Estimated by a model fitted to DFT

At the ML-HSE06 level, the V_Hf-Mn_i complex in HfO2 (Pca21) shows a binding energy of the complex formed via v_Hf(-2) + Mn_i(+3) → v_Hf–Mn_i(+1) of 5.06 eV.